Output of a DFT surrogate for materials that may not exist (not calculations):

ML-DFT (r2SCAN) predicts that FeV3Mo4 (space group Pmmm, No. 47) has a spin polarisation of the current of -17 %.
ML-DFT (r2SCAN) predicts that In4Co2La3 (space group P-6, No. 174) has a spin polarisation of the current of 17 %.
ML-DFT (r2SCAN) gives Zn2V5C3 (space group R-3m, No. 166) a spin polarisation of the current of -3 %.
ML-DFT (r2SCAN) gives RuNiCu13CoAl3Zr (space group P1, No. 1) a spin polarisation of the current of 16 %.
ML-DFT (r2SCAN) gives Pd5Fe2Tc (space group I4/mmm, No. 139) a spin polarisation of the current of 16 %.
ML-DFT (r2SCAN) predicts that Co3Au2Y (space group P4/mmm, No. 123) has a spin polarisation of the current of 51 %.
ML-DFT (r2SCAN) gives Ba18Ta8Ge21Mo2 (space group Pmmn, No. 59) a spin polarisation of the current of 0 %.
ML-DFT (r2SCAN) predicts that Ir2Zn4Mo2C (space group P4/mmm, No. 123) has a spin polarisation of the current of 0 %.
ML-DFT (r2SCAN) predicts that V2RhSn (space group P21/m) has a spin polarisation of the current of 3 %.
ML-DFT (r2SCAN) gives V3InZnS8 (space group R3m, No. 160) a spin polarisation of the current of 94 %.
ML-DFT (r2SCAN) predicts that Cr3Fe2BPt2N2 (space group P4/mmm, No. 123) has a spin polarisation of the current of 2 %.
ML-DFT (r2SCAN) gives Cu2Fe5 (space group C2/c, No. 15) a spin polarisation of the current of 80 %.
ML-r²SCAN+U predicts that RuMn3Cu3ZnO12 (space group R-3, No. 148) has a spin polarisation of the current of 99 %.
ML-DFT (r2SCAN) predicts that Zn4Co (space group I4/m, No. 87) has a spin polarisation of the current of 73 %.
ML-DFT (r2SCAN) predicts that Ni2Co3Fe9AlAs (space group I-4m2, No. 119) has a spin polarisation of the current of 79 %.
ML-DFT (r2SCAN) predicts that Pt7Mo7Al10Mn2Zr7 (space group P-4m2, No. 115) has a spin polarisation of the current of -3 %.
ML-DFT (r2SCAN) predicts that CoHfSb2 (space group P4/nmm, No. 129) has a spin polarisation of the current of 16 %.
ML-DFT (r2SCAN) predicts that Zn2CeInAs2O2 (space group P4mm, No. 99) has a spin polarisation of the current of 33 %.
ML-DFT (r2SCAN) gives V2Ce5S12 (space group C2/m, No. 12) a spin polarisation of the current of 96 %.
ML-DFT (r2SCAN) predicts that Ru2Mg (space group P63/mmc, No. 194) has a spin polarisation of the current of 2 %.
ML-DFT (r2SCAN) gives In3Cu2Mn2 (space group Pnma, No. 62) a spin polarisation of the current of 39 %.
ML-DFT (r2SCAN) gives Co2TiAs2 (space group P21, No. 4) a spin polarisation of the current of 14 %.
ML-DFT (r2SCAN) gives Ag13Ni (space group C2/m, No. 12) a spin polarisation of the current of 26 %.
ML-DFT (r2SCAN) predicts that Ga7FeHf3 (space group Cmcm, No. 63) has a spin polarisation of the current of 1 %.
ML-DFT (r2SCAN) predicts that Pd3Cr (space group Pm-3m, No. 221) has a spin polarisation of the current of -1 %.
ML-DFT (r2SCAN) gives AlNi6Y (space group P4/mmm, No. 123) a spin polarisation of the current of 14 %.
ML-DFT (r2SCAN) gives Cu2Tl5Mn6Zr9 (space group P63mc, No. 186) a spin polarisation of the current of 20 %.
ML-DFT (r2SCAN) predicts that Ir3NiFe2 (space group Cmmm, No. 65) has a spin polarisation of the current of 9 %.
ML-DFT (r2SCAN) gives W4Pt4Zn6MnTi8 (space group P42/mnm, No. 136) a spin polarisation of the current of -3 %.
ML-DFT (r2SCAN) gives TaMo2S6 (space group Cmcm) a spin polarisation of the current of -1 %.
ML-DFT (r2SCAN) gives Ni12Rh3Co (space group P4/mmm, No. 123) a spin polarisation of the current of 42 %.
ML-DFT (r2SCAN) predicts that Ag3Ga4Ni (space group P4/mmm, No. 123) has a spin polarisation of the current of 20 %.